{"compound": "Hf₂TiS₆", "space_group": "No. 12", "system": "Ti-site Ta", "method": "ML-HSE06", "remark": "further charges may be stable", "(+/0) charge transition level above the VBM [eV]": 1.08}
{"compound": "BaF₂ (barium difluoride)", "space_group": "No. 225", "system": "Ba-site Y", "method": "ML-r²SCAN with HSE06 band edges", "remark": "further charges may be stable", "(+/0) charge transition level above the VBM [eV]": 8.11}
{"compound": "C₁₆H₁₀N₄", "space_group": "No. 5", "system": "N self-interstitial", "method": "ML-HSE06", "remark": "further charges may be stable", "(+/0) charge transition level above the VBM [eV]": 0.80}
{"compound": "CdPbSeS₃", "space_group": "No. 8", "system": "H interstitial", "method": "ML-DD-RSH-CAM", "remark": "further charges may be stable", "(+/0) charge transition level above the VBM [eV]": 1.06}
{"compound": "Be₂GeSiP₄", "space_group": "No. 82", "system": "Ge on the Be site", "method": "ML-HSE06", "remark": "further charges may be stable", "(+/0) charge transition level above the VBM [eV]": 1.55}
{"compound": "KSmTe₂", "space_group": "No. 166", "system": "K self-interstitial", "method": "ML-r²SCAN+rVV10 with HSE06 band edges", "remark": "further charges may be stable; 4f levels left out", "(+/0) charge transition level above the VBM [eV]": 1.85}
{"compound": "C₃H₆LiO₇P", "space_group": "No. 2", "system": "Li-site Ru", "method": "ML-HSE06", "remark": "further charges may be stable", "(+/0) charge transition level above the VBM [eV]": 3.35}
{"compound": "MoSeS (molybdenum sulfoselenide)", "space_group": "No. 187", "system": "Se-site F", "method": "ML-DD-RSH-CAM", "remark": "further charges may be stable", "(+/0) charge transition level above the VBM [eV]": 0.66}
{"compound": "KNaTe", "space_group": "No. 62", "system": "K-site Sr", "method": "ML-r²SCAN+rVV10 with HSE06 band edges", "remark": "further charges may be stable", "(+/0) charge transition level above the VBM [eV]": 2.88}
{"compound": "ZrW₂O₈ (zirconium tungstate)", "space_group": "No. 198", "system": "H interstitial", "method": "ML-r²SCAN with HSE06 band edges", "remark": "further charges may be stable", "(+/0) charge transition level above the VBM [eV]": 3.98}
{"compound": "Ba₂YAuO₆", "space_group": "No. 225", "system": "Y-site Cr", "method": "ML-HSE06", "remark": "further charges may be stable", "(+/0) charge transition level above the VBM [eV]": 0.80}
{"compound": "KNa4NbO5", "space_group": "P-1", "system": "W on Nb's site", "method": "ML-r²SCAN with HSE06 band edges", "remark": "further charges may be stable", "(+/0) charge transition level above the VBM [eV]": 3.72}
{"compound": "Hf₃Ni₄Bi₄", "space_group": "No. 121", "system": "H interstitial", "method": "ML-r²SCAN with HSE06 band edges", "remark": "further charges may be stable", "(+/0) charge transition level above the VBM [eV]": 0.50}
{"compound": "Mg2Cd2Te3Se", "space_group": "C2", "system": "Al on Mg's site", "method": "ML-r²SCAN+rVV10 with HSE06 band edges", "remark": "further charges may be stable", "(+/0) charge transition level above the VBM [eV]": 2.31}
{"compound": "BaLaAgSe₃", "space_group": "No. 63", "system": "Se vacancy defect", "method": "ML-HSE06", "remark": "further charges may be stable", "(+/0) charge transition level above the VBM [eV]": 1.34}
{"compound": "Ca₂C", "space_group": "No. 225", "system": "Ca-site La", "method": "ML-r²SCAN with HSE06 band edges", "remark": "further charges may be stable", "(+/0) charge transition level above the VBM [eV]": 1.22}
{"compound": "YCuO2", "space_group": "R-3m", "system": "O vacancy", "method": "ML-r²SCAN with HSE06 band edges", "remark": "further charges may be stable", "(+/0) charge transition level above the VBM [eV]": 1.29}
{"compound": "Ba₂ZrTiO₆", "space_group": "No. 225", "system": "Ba-site La", "method": "ML-HSE06", "remark": "further charges may be stable", "(+/0) charge transition level above the VBM [eV]": 3.73}
{"compound": "Sc₃YSe₆", "space_group": "No. 190", "system": "Se on the Y site", "method": "ML-HSE06", "remark": "further charges may be stable", "(+/0) charge transition level above the VBM [eV]": 0.40}
{"compound": "PtP₂O₆", "space_group": "No. 53", "system": "O-site F", "method": "ML-r²SCAN with HSE06 band edges", "remark": "further charges may be stable", "(+/0) charge transition level above the VBM [eV]": 2.13}
{"compound": "LuWB₄", "space_group": "No. 55", "system": "W vacancy defect", "method": "ML-r²SCAN with HSE06 band edges", "remark": "further charges may be stable", "(+/0) charge transition level above the VBM [eV]": 0.23}
{"compound": "Sr₃SiO", "space_group": "No. 62", "system": "Si-site P", "method": "ML-HSE06", "remark": "further charges may be stable", "(+/0) charge transition level above the VBM [eV]": 0.70}
{"compound": "SrCN2", "space_group": "R-3m", "system": "La on Sr's site", "method": "ML-HSE06", "remark": "further charges may be stable", "(+/0) charge transition level above the VBM [eV]": 4.02}
{"compound": "LiNd₂RuO₆", "space_group": "No. 14", "system": "O-site F", "method": "ML-r²SCAN with HSE06 band edges", "remark": "further charges may be stable; 4f levels left out", "(+/0) charge transition level above the VBM [eV]": 1.93}